(100) pseudo-hollandite Cr₅RbSe₈ surface, from the bulk band edges / ML-r²SCAN+rVV10 / electron affinity 4.04 eV
tetragonal nickel(II) niobate (NiNb₂O₆) (#136), (101)-oriented surface, from the bulk band edges / ML-r²SCAN+U / electron affinity 4.57 eV
(100) orthorhombic lanthanum osmium oxide La₂OsO₅ surface (#62), from the bulk band edges / ML-HSE06 / electron affinity 2.30 eV
(100) monoclinic magnesium antimonide MgSb₂ surface (#8), from the bulk band edges / ML-HSE06 / electron affinity 3.79 eV
(001) monoclinic thallium neptunium fluoride Tl₂NpF₆ surface (#15), from the bulk band edges / ML-r2SCAN / electron affinity 3.95 eV
LaAlN2 (Pmc21), (010) surface, from the bulk band edges / ML-HSE06 / electron affinity 0.80 eV
(210) cubic In₄PSb₃ surface (#215), from the bulk band edges / ML-HSE06 / electron affinity 4.49 eV
(010) orthorhombic Ag₃NbO₂Se₂ surface (#35), from the bulk band edges / ML-HSE06 / electron affinity 3.96 eV
Ag2Y2Te3Se (C2), (001) surface, from the bulk band edges / ML-r²SCAN+rVV10 / electron affinity 4.04 eV
(201) tetragonal strontium telluride SrTe₃ surface (#113), from the bulk band edges / ML-HSE06 / electron affinity 3.81 eV
Ba2MnAs2 (Pnma), (001) surface, from the bulk band edges / ML-HSE06 / electron affinity 2.06 eV
(110) orthorhombic strontium platinum oxide Sr₂PtO₄ surface (#55), from the bulk band edges / ML-HSE06 / electron affinity 0.97 eV